Machine-learning estimates for materials that may not exist (not calculations):

Within ML-r2SCAN+rVV10 with HSE06 band edges, C2/m CuAl(001) on Pmc21 InGaN2(100) [wurtzite (11-20)] (remark: this method failed a lab check) is found to have a barrier height Φ_Bn of -0.06 eV.
a-Ta-Hf-O-N (cation ratio Ta:Hf = 70:30, N/(N+O) = 0.21) was studied in ML-r2SCAN with HSE06's shift (remark: a learned potential made the glass; this method failed a lab check), where its predicted Tauc optical gap equals 3.69 eV.
a-SbSe (atomic ratio Sb:Se = 20:80) was studied in ML-r2SCAN+D3 (remark: a learned potential made the glass), where its formation energy equals -0.01 eV atom⁻¹.
The (113) face of tetragonal Ba₅MgZn₄Ge₃B₂ [P4̄m2] was studied in ML-r²SCAN, where its specific surface energy equals 0.59 J/m2.